Surrogate-model predictions

YAG (110) (Ia-3d) on a lead fluoride (110) (Fm-3m) substrate; ML-predicted r²SCAN+rVV10; work of separation (WoS): 1.33 J m⁻²
ditantalum silicide (112) (I4/mcm) on a potassium sulfide (111) (Fm-3m) substrate; ML-predicted r²SCAN+rVV10 (remark: this method failed a lab check: work of separation); work of separation (WoS): 1.24 J m⁻²
Ba2Nb5O9 (001) (P4/mmm) on a BaAgP (10-10) (P63/mmc) substrate; ML-predicted r²SCAN+rVV10 (remark: this method failed a lab check: work of separation); work of separation (WoS): 0.69 J m⁻²
tantalum dioxide (110) (P42/mnm) on a XeF3 (10-1) (P21/c) substrate; ML-predicted r²SCAN+rVV10 (remark: this method failed a lab check: work of separation); work of separation (WoS): 2.89 J m⁻²
lanthanum tristannide (110) (Pm-3m) on a zinc tungstate (010) (P2/c) substrate; ML-predicted r²SCAN+rVV10 (remark: this method failed a lab check: work of separation); work of separation (WoS): 0.87 J m⁻²
P4/nmm CaHBr(001) on R-3m CuGaO2(01-12); ML-predicted r²SCAN+rVV10; work of separation (WoS): 0.29 J m⁻²
HfMo2 (111) (Fd-3m) on a sodium sulfide (111) (Fm-3m) substrate; ML-predicted r²SCAN+rVV10 (remark: this method failed a lab check: work of separation); work of separation (WoS): 1.21 J m⁻²
NbIr3 (111) (Pm-3m) on an osmium (0001) (P63/mmc) substrate; ML-predicted r²SCAN+rVV10; work of separation (WoS): 6.54 J m⁻²
strontium (0001) (P63/mmc) on a Fe3Al2Si4 (010) (Cmcm) substrate; ML-predicted r²SCAN+rVV10; work of separation (WoS): 2.05 J m⁻²
palladium (100) (Fm-3m) on a chromium dioxide (110) (P42/mnm) substrate; ML-predicted r²SCAN+rVV10; work of separation (WoS): 1.77 J m⁻²
Y3GaO6 (110) (Cmc21) on a K2PtS2 (001) (Immm) substrate; ML-predicted r²SCAN+rVV10; work of separation (WoS): 0.91 J m⁻²
tin (100) coating on lead tungstate (101); ML-predicted r²SCAN+rVV10 (remark: this method failed a lab check: a work of adhesion's change between two substrates); interfacial cleavage energy: 0.37 J m⁻²
silver (110) (Fm-3m) on an aluminum fluoride (0001) (R-3c) substrate; ML-predicted r²SCAN+rVV10 (remark: this method failed a lab check: work of separation); work of separation (WoS): 0.28 J m⁻²
R-3m Bi4Se3(0001) on P6422 TaSi2(0001); ML-predicted r²SCAN+rVV10; work of separation (WoS): 0.95 J m⁻²
praseodymium hexaboride (111) (Pm-3m) on a MgPd (111) (Pm-3m) substrate; ML-predicted r²SCAN+rVV10; work of separation (WoS): 2.04 J m⁻²
palladium diantimonide (111) (Pa-3) on a niobium disilicide (0001) (P6222) substrate; ML-predicted r²SCAN+rVV10; work of separation (WoS): 2.88 J m⁻²